Compound; Space group; Theory; CB1–CB2 separation [eV]
orthorhombic LiRbSbF₅; Cmcm; ML-r²SCAN; 0.12
orthorhombic V₄Sm₂O₁₃; C222₁; ML-r²SCAN; 0.05
C4H5N2O3P; P21/c; ML-r²SCAN; 0.00
orthorhombic ordered Ba₀.₅Ca₀.₅LaTe₃Au; Immm; ML-r2SCAN+rVV10; 0.11
tetragonal HgAgTl₃LiBr₇; I4̄; ML-r2SCAN+rVV10; 1.55
orthorhombic PbAg₂I₄; Cmmm; ML-r2SCAN+rVV10; 0.73
orthorhombic CdCs₂FCl₃; Immm; ML-r2SCAN+rVV10; 1.90
cubic NaVO₃ (sodium trioxovanadate(V)); Fd3̄m; ML-r²SCAN; 0.01
triclinic BaH₂Se₂O₆; P1̄; ML-r2SCAN+rVV10; 0.23
orthorhombic SnCa₇P₆; Ibam; ML-r2SCAN+rVV10; 0.12
KInW2O8; P-3m1; ML-r²SCAN; 0.06
hexagonal CdRbSb; P6₃/mmc; ML-r2SCAN+rVV10; 0.41
tetragonal K₂BrF; P4/nmm; ML-r2SCAN+rVV10; 1.18
triclinic C₂₈H₂₂Ge₄O₂; P1̄; ML-r2SCAN+rVV10; 0.14
monoclinic Tl₃KRb₂Br₆; C2/m; ML-r2SCAN+rVV10; 0.58
triclinic Hf₆H₁₆N₂S₄W; P1̄; ML-r2SCAN+rVV10; 0.27
triclinic Mo₄Se₇SI₄Br₄; P1̄; ML-r2SCAN+rVV10; 0.11
triclinic C₁₈H₁₂BrCo₅O; P1̄; ML-r2SCAN+rVV10; 0.06
orthorhombic Ta₃Li₄SbO₁₂; Imm2; ML-r²SCAN; 0.58
hexagonal SrLaBO₃F₂; P6̄2c; ML-r²SCAN; 0.02
Sr2TiSn2Se6; P-1; ML-r2SCAN+rVV10; 0.09
triclinic SeS₂N₃F₃; P1̄; ML-r2SCAN+rVV10; 0.20
trigonal Sr₃TeSe₂; P3̄m1; ML-r2SCAN+rVV10; 1.57
monoclinic Pb₂Cd₂LuCs₃; P2₁/c; ML-r²SCAN; 0.09